ML-r2SCAN predicts that KAlZn2H8N8 [P-1] has a Debye temperature of the mean phonon frequency of 1817 K.

ML-r2SCAN+rVV10 gives K3GdI3Br3 [R3] a Debye temperature of the mean phonon frequency of 163 K.

ML-r2SCAN gives Ta7Co2Ni4 [Cmmm] a Debye temperature of the mean phonon frequency of 311 K.

ML-r2SCAN predicts that Zr2FePtBi2 [I-42d] has a Debye temperature of the mean phonon frequency of 284 K.

ML-r2SCAN+rVV10 predicts that Ca2SiS4 [P21/m] has a Debye temperature of the mean phonon frequency of 459 K.

ML-r2SCAN+rVV10 predicts that ZnSrMgSe3 [Pc] has a Debye temperature of the mean phonon frequency of 288 K.

ML-r2SCAN+U predicts that CsInV2O7 [C2] has a Debye temperature of the mean phonon frequency of 698 K.

ML-r2SCAN+U gives NdVO4 [I41md] a Debye temperature of the mean phonon frequency of 702 K.

ML-r2SCAN+rVV10 predicts that Ga2S3 [Pnma] has a Debye temperature of the mean phonon frequency of 445 K.

ML-r2SCAN gives Ac3AlO6 [R-3m] a Debye temperature of the mean phonon frequency of 562 K.

ML-r2SCAN+rVV10 gives B14H24Cl12MnN8Zr6 [Fm-3m] a Debye temperature of the mean phonon frequency of 1605 K.

ML-r2SCAN+rVV10 predicts that Ca2ZnSe3 [Imm2] has a Debye temperature of the mean phonon frequency of 284 K.